Task: estimate the ML-r²SCAN result for CaSr4S5 (C2/m).
Answer: integrated IR intensity (strongest peak) 897 km/mol

Task: estimate the ML-r2SCAN+rVV10 and r2SCAN result for Na5BaI7 (Cmcm).
Answer: integrated IR intensity (strongest peak) 267 km/mol

Q: What does ML-r²SCAN give for AcY3N20O12 (P212121)?
A: The integrated IR intensity (strongest peak) is 4728 km/mol.

Task: estimate the ML-r2SCAN+rVV10 and r2SCAN result for Ba3Se2Te (P-3m1).
Answer: integrated IR intensity (strongest peak) 487 km/mol

Task: estimate the ML-r²SCAN result for lithium metaniobate (LiNbO3) (R3c).
Answer: integrated IR intensity (strongest peak) 2043 km/mol

Task: estimate the ML-r2SCAN+rVV10 and r2SCAN result for Si3PoTe3MoSe3 (P-1).
Answer: integrated IR intensity (strongest peak) 655 km/mol

Q: What does ML-r²SCAN give for Gd3Pm2Al3O12 (Ia-3d)?
A: The integrated IR intensity (strongest peak) is 3626 km/mol.

Task: estimate the ML-r²SCAN result for cesium hexafluoroniobate(V) (CsNbF6) (R-3).
Answer: integrated IR intensity (strongest peak) 1374 km/mol

Task: estimate the ML-r2SCAN+rVV10 and r2SCAN result for Sr4Au2AsP (P2/m).
Answer: integrated IR intensity (strongest peak) 712 km/mol

Q: What does ML-r²SCAN give for Lu2OF4 (Pca21)?
A: The integrated IR intensity (strongest peak) is 405 km/mol.

Q: What does ML-r²SCAN give for C4H12N6 (P21/c)?
A: The integrated IR intensity (strongest peak) is 871 km/mol.

Task: estimate the ML-r²SCAN result for lithium iodate (LiIO3) (Pnma).
Answer: integrated IR intensity (strongest peak) 606 km/mol

Task: estimate the ML-r²SCAN result for NdGaO3 (Pnma).
Answer: integrated IR intensity (strongest peak) 735 km/mol

Task: estimate the ML-r²SCAN result for ZnGaAlTe4 (I-4).
Answer: integrated IR intensity (strongest peak) 457 km/mol

Task: estimate the ML-r²SCAN result for H-neodymium borate.
Answer: integrated IR intensity (strongest peak) 1115 km/mol

Q: What does ML-r2SCAN+U+rVV10 and HSE06 give for CeMn2Tl4Br11 (C2)?
A: The integrated IR intensity (strongest peak) is 418 km/mol.